Surrogate-model predictions

ML-predicted r²SCAN+rVV10 run on film of CdTe(110) on CsH(100) finished: interface separation energy = 0.24 J m-2
ML-predicted r²SCAN+rVV10 run on film of CdP₂(100) on AgScSe₂(101̄2) finished: interface separation energy = 0.67 J m-2
ML-predicted r²SCAN+rVV10 run on film of MgAu(100) on Sr₃GeO(010) (remark: this method failed a lab check: work of separation) finished: interface separation energy = 1.21 J m-2
ML-predicted r²SCAN+rVV10 run on film of Hf₅Si₃(101̄0) on TiIr₃(100) finished: interface separation energy = 6.15 J m-2
ML-predicted r²SCAN+rVV10 run on film of TbMg(110) on La₂Pd₂O₅(110) (remark: this method failed a lab check: work of separation) finished: interface separation energy = 3.17 J m-2
ML-predicted r²SCAN+rVV10 run on film of TaAs(103) on TiSe(101̄0) finished: interface separation energy = 0.79 J m-2
ML-predicted r²SCAN+rVV10 run on film of MnAs(101̄1) on Nb₄AlC₃(0001) finished: interface separation energy = 3.4 J m-2
ML-predicted r²SCAN+rVV10 run on film of ScTe(101̄3) on PtTe₂(0001) finished: interface separation energy = 1.33 J m-2
ML-predicted r²SCAN+rVV10 run on Pm-3m Ni3Ge(100) on P-3m1 Pr2O2S(01-11) (remark: this method failed a lab check: work of separation) finished: interface separation energy = 1.76 J m-2
ML-predicted r²SCAN+rVV10 run on Pt(001) on MgCO3(10−14) (calcite structure) (remark: this method failed a lab check: a work of adhesion's change between two substrates) finished: work of interfacial separation per unit area = 0.61 J m-2
ML-predicted r²SCAN+rVV10 run on P6/mmm YB2(11-20) on Cmcm TlI(001) (remark: this method failed a lab check: work of separation) finished: interface separation energy = 0.96 J m-2
ML-predicted r²SCAN+rVV10 run on film of YPd₃(110) on Sc₃InN(100) finished: interface separation energy = 3.24 J m-2
ML-predicted r²SCAN+rVV10 run on film of RbCaF₃(100) on CsBr(110) finished: interface separation energy = 0.37 J m-2
ML-predicted r²SCAN+rVV10 run on film of hexagonal NbN(101̄1) on CuAu₃(110) finished: interface separation energy = 3.25 J m-2
ML-predicted r²SCAN+rVV10 run on film of Ti₂GaN(0001) on perovskite CaSnO₃(100) (remark: this method failed a lab check: work of separation) finished: interface separation energy = 4.48 J m-2
ML-predicted r²SCAN+rVV10 run on film of CuInS₂(101) on CuGaS₂(103) finished: interface separation energy = 1.06 J m-2
ML-predicted r²SCAN+rVV10 run on Al(111) on MgWO₄(1̄11) (wolframite type) (remark: this method failed a lab check: a work of adhesion's change between two substrates) finished: work of interfacial separation per unit area = 0.9 J m-2
ML-predicted r²SCAN+rVV10 run on film of TaRu(101) on Zr(101̄0) finished: interface separation energy = 4.13 J m-2
ML-predicted r²SCAN+rVV10 run on film of Co₂AlSi₂(112̄0) on PtSn₂(110) finished: interface separation energy = 2.18 J m-2
ML-predicted r²SCAN+rVV10 run on P63/mmc Re(0001) on Fd-3m LuRh2(110) finished: interface separation energy = 4.38 J m-2
ML-predicted r²SCAN+rVV10 run on Fm-3m Ni(111) on P-3m1 La2O2Se(0001) (remark: this method failed a lab check: work of separation) finished: interface separation energy = 1.33 J m-2
ML-predicted r²SCAN+rVV10 run on film of RbHoSe₂(101̄4) on RbTbSe₂(101̄4) finished: interface separation energy = 0.89 J m-2
ML-predicted r²SCAN+rVV10 run on film of Bi₂GeO₅(100) on Ag₂O₃(010) finished: interface separation energy = 1.79 J m-2
ML-predicted r²SCAN+rVV10 run on film of Y₂C(101̄4) on SrO(100) (remark: this method failed a lab check: work of separation) finished: interface separation energy = 1.67 J m-2